Estimates, from a fitted model

# ML-estimated static dielectric constant
TbRhS3 = 18.6
ZnSr6Nb2Se3O18 = 15.4
Zr2Ta2Sn3Pb4S19 = 56
Ca0.15Ta4Pb0.85O11 = 55
OCl2 = 4.12
NiGaTaO5 = 15.7
VCrS5 = 9.9
Sr2YbSbO6 = 18.0
GaAs0.71P0.29 = 12.5
Pr2AsCoO6 = 17.3
SrWSi0.9Ge0.1O5 = 14.9
ErCeO3 = 20.7
Sr2LuNbCe0.0126Gd0.0054O6.036 = 28.8
B4I3BrO4 = 4.36
Ca0.66Sr0.34MnO3 = 36.5
NaLiMoO4 = 6.1